These calculated values have been blurred a little, so none is exact.

The approximate r²SCAN with hybrid band edges data give the electron injection barrier for an a-Y$_{0.6}$Ta$_{0.4}$O$_{1.9}$ gate dielectric on GaN (remark: a learned potential made the glass; this method failed a lab check: barrier for electrons) as about 1.6 eV.
Approximate HSE06 hybrid DFT puts the (+/0) thermodynamic transition level above the valence band edge for the complex formed by a substitutional Ga impurity at the Sn site and a substitutional Ga impurity at the Sn site (Ga$_\text{Sn}$–Ga$_\text{Sn}$) in tetragonal rutile SnO$_{2}$ (remark: the host may rearrange around Ga_Sn–Ga_Sn(+1)) at 0.53 eV.
Result for the RhO$_{2}$/c-BN (110) interface (remark: this method failed its lab check), approximate r²SCAN with HSE06 band edges level, Schottky barrier to the valence band: 1.5 eV.
Applied to the complex formed by a substitutional S impurity at the O site and a substitutional S impurity at the O site (S$_\text{O}$–S$_\text{O}$) in monoclinic HfO$_{2}$ (remark: the host may rearrange around S_O–S_O(+8); S_O–S_O(+8) may not be converged; S_O–S_O(+6) may not be converged; the host may rearrange around S_O–S_O(+6); a level of S_O–S_O may be missing), approximate PBE0 gives the (8+/6+) thermodynamic transition level above the valence band edge as 0.73 eV.
The entry for the CdMgS (93.75% Cd)/MgS$_{0.25}$Se$_{0.5625}$Te$_{0.1875}$ interface grown on Cd$_{0.125}$Mg$_{0.875}$Se(001) records the approximate HSE06 + spin-orbit coupling valence-band offset (Cd$_{0.9375}$Mg$_{0.0625}$S minus MgS$_{0.25}$Se$_{0.5625}$Te$_{0.1875}$) as -0.30 eV.
Applied to the complex formed by a Ge monovacancy and H at an interstitial site (V$_\text{Ge}$–H$_\text{i}$) in alpha-quartz GeO$_{2}$ (P3$_{1}$21, no. 152) (remark: v_Ge–H_i can rearrange into a lower defect), approximate HSE06 hybrid DFT gives the metastable (-/2-) thermodynamic transition level below the conduction band edge as 1.4 eV.
We consider the complex formed by a substitutional P impurity at the Si site and H at an interstitial site (P$_\text{Si}$–H$_\text{i}$) in ZrSiO$_{4}$ (I4$_{1}$/amd, no. 141), for which the approximate HSE06 hybrid DFT (0/2-) thermodynamic transition level above the valence band edge is 6.13 eV.
If you need the (0/-) thermodynamic transition level below the conduction band edge for B on Ge's site in α-quartz GeO2 (P3121), approximate HSE06 hybrid DFT gives 3.55 eV.
Entry for BaNb$_{2}$O$_{6}$ (021) [C222$_{1}$] on top of Si (100) [Fd-3m]: approximate r²SCAN+rVV10 work of separation = 1.60 J/m^2.
